Surrogate-model predictions (not first-principles results):

When Mn and P on each other's sites in cubic Mn3P (Fm-3m, No. 225) (charge: 0) is calculated with ML-r2SCAN, the energy cost of swapping two nearby atoms is 2.16 eV.